Calculated results with some random noise added

Crystal  System  Method  Remark  Result
rock-salt ZrN  interstitial oxygen (O_i) diffusion  approximate DFT-r2SCAN  -  energy barrier for three-dimensional migration 2.39 eV
rhombohedral LaAlO3  interstitial carbon (C_i) diffusion, charge state -2  approximate DFT-r2SCAN  -  energy barrier for three-dimensional migration 1.86 eV
zinc-blende ZnS  interstitial germanium (Ge_i) diffusion, charge state +2  approximate DFT-HSE06  The lowest form's or the saddle's largest moves, in the smaller cell and then in HSE06, add up to over 0.8 Å, so HSE06's value is less sure  energy barrier for three-dimensional migration 0.49 eV
fluorite-type CoSi2  migration of the Au_Co–V_Co pair  approximate DFT-r2SCAN  -  energy barrier for three-dimensional migration 2.71 eV
zinc-blende BN  migration of the C_N–V_N pair, charge state 0  approximate DFT-r2SCAN  -  energy barrier for three-dimensional migration 6.99 eV
rock-salt TaC  migration of the Ru_Ta–V_Ta pair  approximate DFT-r2SCAN  The lowest form has the vacancy as far from the guest as the definition allows, so they may repel, and be kept together only by the definition  energy barrier for three-dimensional migration 4.89 eV
zinc-blende GaSb  interstitial oxygen (O_i) diffusion, charge state 0  approximate DFT-r2SCAN  -  energy barrier for three-dimensional migration 1.64 eV
4H-SiC  migration of the N_C–V_C pair, charge state +2, unpaired electrons: 1  approximate DFT-r2SCAN  -  (0 0 1) in-plane migration barrier 4.38 eV
zinc-blende GaAs  migration of the Ca_Ga–V_Ga pair, charge state -4  approximate DFT-r2SCAN  The guest and the vacancy have formal charges of one sign, so they may repel, and be kept together only by the definition; The r2SCAN search in 216 sites also met a path whose top is at only about 1.9 eV; The lowest form's or the saddle's largest moves, in the smaller cell and then in HSE06, add up to over 0.8 Å, so HSE06's value is less sure  energy barrier for three-dimensional migration 2.15 eV
ordered ferroelectric HfZrO4  interstitial arsenic (As_i) diffusion, charge state -1  approximate DFT-r2SCAN  -  migration barrier E_m in the [0 0 1] direction 0.54 eV
corundum Al2O3  migration of the Be_Al–V_Al pair, charge state -4  approximate DFT-HSE06  The guest and the vacancy have formal charges of one sign, so they may repel, and be kept together only by the definition  (0 0 1) in-plane migration barrier 2.14 eV
rutile GeO2  migration of the Ga_Ge–V_Ge pair, charge state -5  approximate DFT-HSE06  The guest and the vacancy have formal charges of one sign, so they may repel, and be kept together only by the definition  migration barrier E_m in the [1 -1 0] direction 2.93 eV